Approximate values from a learned model for materials that may not exist:

When GeC (P6_3mc) is calculated with ML-r2SCAN with spin–orbit coupling, the band gap E_g including spin-orbit coupling (r2SCAN) is 2.12 eV.
When KPbClF2 (P-1) is calculated with ML-r2SCAN with spin–orbit coupling, the band gap E_g including spin-orbit coupling (r2SCAN) is 4.09 eV.
We ran ML-r2SCAN with spin–orbit coupling on ZrSiSb2Te3S6 (P2/c) and found that its band gap E_g including spin-orbit coupling (r2SCAN) is 0.62 eV.
When SrYSbTe (R3m) is calculated with ML-r2SCAN with spin–orbit coupling, the band gap E_g including spin-orbit coupling (r2SCAN) is 0.25 eV.
We ran ML-r2SCAN with spin–orbit coupling on Rb2Y3BO4N2 (P63/mmc) and found that its band gap E_g including spin-orbit coupling (r2SCAN) is 2.91 eV.
When ZnSb2S4 (C2/m) is calculated with ML-r2SCAN with spin–orbit coupling, the band gap E_g including spin-orbit coupling (r2SCAN) is 1.42 eV.
We ran ML-r2SCAN with spin–orbit coupling on CaGaIO6 (P-31c) and found that its band gap E_g including spin-orbit coupling (r2SCAN) is 3.57 eV.
We ran ML-r2SCAN with spin–orbit coupling on K7Rb16NaY7AlF48 (Cc) and found that its band gap E_g including spin-orbit coupling (r2SCAN) is 6.57 eV.
We ran ML-r2SCAN with spin–orbit coupling on Li5YS4 (P2/m) and found that its band gap E_g including spin-orbit coupling (r2SCAN) is 2.73 eV.
We ran ML-r2SCAN with spin–orbit coupling on Th2H2TeSe2 (R-3m) and found that its band gap E_g including spin-orbit coupling (r2SCAN) is 2.37 eV.
When KHN3O2 (P3_112) is calculated with ML-r2SCAN with spin–orbit coupling, the band gap E_g including spin-orbit coupling (r2SCAN) is 2.98 eV.
When La3AlGeS6O2 (Cmc2_1) is calculated with ML-r2SCAN with spin–orbit coupling, the band gap E_g including spin-orbit coupling (r2SCAN) is 2.43 eV.
When YErO4 (C2/c) is calculated with ML-r2SCAN with spin–orbit coupling (remark: 4f levels left out), the band gap E_g including spin-orbit coupling (r2SCAN) is 4.47 eV.
We ran ML-r2SCAN with spin–orbit coupling on LaAsSb3 (P2_1/c) and found that its band gap E_g including spin-orbit coupling (r2SCAN) is 0.10 eV.
We ran ML-r2SCAN with spin–orbit coupling on BaMg3(P2O7)2 (P21/c) and found that its band gap E_g including spin-orbit coupling (r2SCAN) is 6.19 eV.
We ran ML-r2SCAN with spin–orbit coupling on Li2H3KN4O4 (P21/c) and found that its band gap E_g including spin-orbit coupling (r2SCAN) is 3.62 eV.
When BiMoO4Cl (P2_1/m) is calculated with ML-r2SCAN with spin–orbit coupling, the band gap E_g including spin-orbit coupling (r2SCAN) is 2.98 eV.
We ran ML-r2SCAN with spin–orbit coupling on InSmHfF6 (C2) (remark: 4f levels left out) and found that its band gap E_g including spin-orbit coupling (r2SCAN) is 3.54 eV.
When Hf2Ni2InSb (I-42d) is calculated with ML-r2SCAN with spin–orbit coupling, the band gap E_g including spin-orbit coupling (r2SCAN) is 0.41 eV.
When SrCaAsCl (R3m) is calculated with ML-r2SCAN with spin–orbit coupling, the band gap E_g including spin-orbit coupling (r2SCAN) is 1.69 eV.
When ThCl3F (C2/m) is calculated with ML-r2SCAN with spin–orbit coupling, the band gap E_g including spin-orbit coupling (r2SCAN) is 4.43 eV.
When P3N5 (C2/c) is calculated with ML-r2SCAN with spin–orbit coupling, the band gap E_g including spin-orbit coupling (r2SCAN) is 3.97 eV.
When Rb3ScF6 (Fm-3m) is calculated with ML-r2SCAN with spin–orbit coupling, the band gap E_g including spin-orbit coupling (r2SCAN) is 7.03 eV.
When CsLi2ScCl6 (C2) is calculated with ML-r2SCAN with spin–orbit coupling, the band gap E_g including spin-orbit coupling (r2SCAN) is 4.58 eV.